The standard ML-estimated Debye temperature Θ_D of NbLaTiV is 154 kelvins.